zinc(II) oxide [P63mc], lithium interstitial defect
functional: an ML model of the study of a defect (r²SCAN, against HSE06's band edges)
remark: further charges may be stable
defect's formation energy in mid-gap, under the growth that favours it: -0.33 eV